Estimates from a network trained on simulations for materials that may not exist (not first-principles results):

Compound; Symmetry; Case; Theory; Remark; Result
monoclinic RbCeAlTe2S2; P21; -; ML-HSE06 hybrid DFT; -; predicted VBM–CBM gap 1.18 eV
Sc15MnCo6Ru2C12; P-6; (12-31) surface; ML-r2SCAN meta-GGA; -; E_surf 1.79 J/m²
BaSrO2; Pnma; N on O's site; ML-HSE06 hybrid DFT; further charges may be stable; ε(0/−1) − Ev 2.24 eV
cubic PtPdSb; F-43m; -; ML-r2SCAN meta-GGA; -; mean linear CTE at 300 K 12.2 ×10⁻⁶ K⁻¹